{"compound": "I41md TaAs(001) on Cm B4C(010)", "method": "ML-r2SCAN+rVV10", "remark": "this method failed a lab check", "work of separation [J/m²]": 4.64}
{"compound": "tetragonal CuInSe2(101) on SiO2(101) (P41212)", "method": "ML-r2SCAN+rVV10", "remark": "this method failed a lab check", "work of separation [J/m²]": 1.55}
{"compound": "cubic Ca(100) on cubic In2O3(110)", "method": "ML-r2SCAN+rVV10", "remark": "this method failed a lab check", "work of separation [J/m²]": 3.43}
{"compound": "monoclinic Ni3Sn4(100) on monoclinic HfO2(10-1)", "method": "ML-r2SCAN+rVV10", "remark": "this method failed a lab check", "work of separation [J/m²]": 1.50}
{"compound": "cubic ScAl3(110) on PbFCl-type LaSF(001)", "method": "ML-r2SCAN+rVV10", "remark": "this method failed a lab check", "work of separation [J/m²]": 1.20}
{"compound": "P6/mmm YGa2(10-11) on R-3c GaBO3(10-11)", "method": "ML-r2SCAN+rVV10", "remark": "this method failed a lab check", "work of separation [J/m²]": 1.41}
{"compound": "orthorhombic BiTi8O7(010) on tetragonal TiAl(001)", "method": "ML-r2SCAN+rVV10", "remark": "this method failed a lab check", "work of separation [J/m²]": 3.29}
{"compound": "I-42d CdSnAs2(101) on P42/nmc HfO2(100)", "method": "ML-r2SCAN+rVV10", "remark": "this method failed a lab check", "work of separation [J/m²]": 0.69}
{"compound": "hexagonal AuSn(10-11) on hexagonal Li3P(0001)", "method": "ML-r2SCAN+rVV10", "remark": "this method failed a lab check", "work of separation [J/m²]": 1.17}
{"compound": "orthorhombic PtO2(100) on hexagonal MoTe2(0001), lattice match 2", "method": "ML-r2SCAN+rVV10", "remark": "this method failed a lab check", "work of separation [J/m²]": 0.66}
{"compound": "orthorhombic Ca2SnO4(010) on cubic HfO2(111)", "method": "ML-r2SCAN+rVV10", "remark": "this method failed a lab check", "work of separation [J/m²]": 1.62}
{"compound": "rhombohedral Sb2Te3(0001) on cubic Si(110), lattice match 2", "method": "ML-r2SCAN+rVV10", "remark": "this method failed a lab check", "work of separation [J/m²]": 0.87}